Learned estimates of DFT results for real and hypothetical materials:

ML-DFT (r2SCAN) gives Ni<sub>3</sub>AgO in Pm-3m, #221 a ΔE<sub>f</sub> of -0.2 eV per atom. ML-DFT (r2SCAN) gives PdPt<sub>5</sub>As in P4/mmm, #123 a ΔE<sub>f</sub> of -0.1 eV per atom.